Estimated by a model fitted to DFT

When NbAs(101) on top of Ni(111) is calculated with ML-estimated r2SCAN+rVV10, the work of separation is 3.48 J m⁻².
When BaAg5(11-21) on top of Lu(10-10) is calculated with ML-estimated r2SCAN+rVV10, the work of separation is 2.18 J m⁻².